Estimates for ideal, clean interfaces

cubic La(111)/trigonal SnSe$_{2}$(0001) interface
functional: ML-estimated r2SCAN+rVV10
remark: this method failed a lab check: work of separation
work of separation: 3.1 J/m²

NiAl(110)/YPO$_{4}$(100) interface
functional: ML-estimated r2SCAN+rVV10
remark: this method failed a lab check: a work of adhesion's change between two substrates
work of separation: 0.7 J/m²

I4/mcm Co2B(101) on I41md NbP(103)
functional: ML-estimated r2SCAN+rVV10
work of separation: 3.4 J/m²

α-Th(111)/cubic LaMg$_{2}$(111) interface
functional: ML-estimated r2SCAN+rVV10
work of separation: 2 J/m²

P63/mcm Hf5Ge3(10-10) on Pm-3m PaIr3(110)
functional: ML-estimated r2SCAN+rVV10
work of separation: 5.4 J/m²

tetragonal MnAl(001)/hexagonal Re(10$\bar{1}$0) interface
functional: ML-estimated r2SCAN+rVV10
work of separation: 4.8 J/m²

cubic AlAs(111)A/antifluorite Be$_{2}$C(111) interface
functional: ML-estimated r2SCAN+rVV10
work of separation: 0.7 J/m²

Sc(0001)/NbO(110) interface
functional: ML-estimated r2SCAN+rVV10
remark: this method has passed no lab check, and failed one on pairs that react
work of separation: 3.8 J/m²

bcc Mo(110)/orthorhombic SnS(100) interface
functional: ML-estimated r2SCAN+rVV10
remark: this method failed a lab check: work of separation
work of separation: 2.2 J/m²

cubic ScSb(100)/rhombohedral NaScO$_{2}$(10$\bar{1}$1) interface
functional: ML-estimated r2SCAN+rVV10
remark: this method failed a lab check: work of separation
work of separation: 0.8 J/m²

Fm-3m HfB12(100) on P42/nmc HfO2(100)
functional: ML-estimated r2SCAN+rVV10
remark: this method failed a lab check: work of separation
work of separation: 2 J/m²

Im-3m Li(110) on Fm-3m TaC(100)
functional: ML-estimated r2SCAN+rVV10
work of separation: 1.8 J/m²